Learned estimates of DFT results for known or invented materials (not first-principles results):

1. Ho on AlSb(001): ML-r²SCAN interfacial energy σ -1.75 J m⁻²